Neural-network predictions for materials that may not exist (not calculations):

Calculations on the ML WSe₂/AuIn₂(111) interface with ML-r2SCAN+rVV10 with HSE06 band edges (remark: this method failed a lab check) yield an electron barrier of 0.7 eV.
Calculations on the Ga₀.₅₆₂₅In₀.₄₃₇₅Sb/In₀.₆₈₇₅Al₀.₂₅Ga₀.₀₆₂₅As₀.₉₃₇₅P₀.₀₆₂₅ heterojunction (substrate: GaSb(001)) with ML-HSE06 with spin–orbit coupling (remark: this method failed a lab check) yield a hole barrier from the first layer into the second of 0.8 eV.